Estimates for ideal, clean interfaces

a hexagonal Sr(10-10)/fcc Pd(110) junction was studied in surrogate r²SCAN+rVV10, where its work of separation W$_{sep}$ equals 3.43 J/m².
a hexagonal MoSe$_{2}$(0001)/orthorhombic LaInO$_{3}$(110) junction was studied in surrogate r²SCAN+rVV10, where its work of separation W$_{sep}$ equals 0.37 J/m².